Estimated by a model fitted to DFT

When R-3m NaInS2(10-14) on P-4m2 Si3Ge(112) [diamond structure (110)] is calculated with ML-estimated r²SCAN+rVV10, the interfacial work of separation is 0.75 J/m^2.
When thortveitite-type indium disilicate (010)/tetragonal strontium peroxide (001) is calculated with ML-estimated r²SCAN+rVV10, the interfacial work of separation is 0.84 J/m^2.
We ran ML-estimated r²SCAN+rVV10 on trigonal tantalum hemicarbide (0001)/orthorhombic zinc germanium nitride (100) (remark: this method failed a lab check: work of separation) and found that its interfacial work of separation is 4.09 J/m^2.
When P63/mmc Sr(0001) on Pm-3m CoAl(110) is calculated with ML-estimated r²SCAN+rVV10, the interfacial work of separation is 2.1 J/m^2.